Machine-learning estimates, not calculations

With ML-predicted r2SCAN+rVV10, we obtain for Ti3InN(100) covered by Nb3Sn(100) a work of separation of 3.42 J/m2.

Calculations on ZrO2(111) (baddeleyite structure) with a Ti(0001) overlayer with ML-predicted r2SCAN+rVV10 (remark: this method failed a lab check: a work of adhesion's change between two substrates) yield a work of separation of 2.8 J/m2.

With ML-predicted r2SCAN+rVV10, we obtain for CdSnP2(110) covered by InGaAs2(100) [zincblende (110)] a work of separation of 1.62 J/m2.

With ML-predicted r2SCAN+rVV10, we obtain for CeO2(111) covered by PdGa(111) (remark: this method failed a lab check: work of separation) a work of separation of 1.33 J/m2.

Calculations on CuInS2(110) covered by MgAl2C2(10-11) with ML-predicted r2SCAN+rVV10 yield a work of separation of 0.9 J/m2.

With ML-predicted r2SCAN+rVV10, we obtain for SnO2(100) covered by Ta2AlC(0001) (remark: this method failed a lab check: work of separation) a work of separation of 4.49 J/m2.

Calculations on Pmn21 Cu2HgSiS4(010) on C2/c BiVO4(110) with ML-predicted r2SCAN+rVV10 yield a work of separation of 0.4 J/m2.

With ML-predicted r2SCAN+rVV10, we obtain for LiCl(100) covered by SrF2(111) a work of separation of 0.51 J/m2.

With ML-predicted r2SCAN+rVV10, we obtain for MgSe(100) covered by V3B2(201) (remark: this method failed a lab check: work of separation) a work of separation of 1.3 J/m2.

With ML-predicted r2SCAN+rVV10, we obtain for ScAl3(111) covered by MoC(11-20) a work of separation of 3.97 J/m2.

Calculations on trigonal SiO2(10-11) covered by Nb4O5(100) with ML-predicted r2SCAN+rVV10 (remark: this method failed a lab check: work of separation) yield a work of separation of 2.84 J/m2.

With ML-predicted r2SCAN+rVV10, we obtain for TaB(001) covered by Na(100) a work of separation of 1.36 J/m2.

With ML-predicted r2SCAN+rVV10, we obtain for Pm-3m TmAu(110) on R-3m RbNdSe2(10-11) (remark: this method failed a lab check: work of separation) a work of separation of 0.97 J/m2.

With ML-predicted r2SCAN+rVV10, we obtain for TiS3(10-1) covered by TlBr(110) a work of separation of 0.37 J/m2.

Calculations on HfO2(110) (polar orthorhombic hafnia structure) with an Al3Sc(111) overlayer with ML-predicted r2SCAN+rVV10 (remark: this method failed a lab check: a work of adhesion's change between two substrates) yield a work of separation of 1.5 J/m2.

Calculations on Th(110) covered by Ta3Al2C(100) with ML-predicted r2SCAN+rVV10 yield a work of separation of 3.33 J/m2.

Calculations on BaNbO3(100) covered by LaRu2(100) with ML-predicted r2SCAN+rVV10 yield a work of separation of 2.18 J/m2.

With ML-predicted r2SCAN+rVV10, we obtain for Te(10-10) covered by PdCoO2(0001) (remark: this method failed a lab check: work of separation) a work of separation of 2.95 J/m2.

With ML-predicted r2SCAN+rVV10, we obtain for ZrSi2(001) covered by NdGa2(10-12) a work of separation of 2.1 J/m2.

With ML-predicted r2SCAN+rVV10, we obtain for Na3Sb(0001) covered by VIr3(110) (remark: this method failed a lab check: work of separation) a work of separation of 1.7 J/m2.

Calculations on 4H SiC(10-10) covered by WB2(0001) with ML-predicted r2SCAN+rVV10 (remark: this method failed a lab check: work of separation) yield a work of separation of 4.43 J/m2.

With ML-predicted r2SCAN+rVV10, we obtain for YNbO4(22-1) covered by NiSi(001) (remark: this method failed a lab check: work of separation) a work of separation of 1.26 J/m2.

Calculations on LaPd3(111) covered by V2AlC(0001) with ML-predicted r2SCAN+rVV10 yield a work of separation of 3.65 J/m2.

With ML-predicted r2SCAN+rVV10, we obtain for LaRhO3(100) covered by ZrRh3(110) (remark: this method failed a lab check: work of separation) a work of separation of 3.32 J/m2.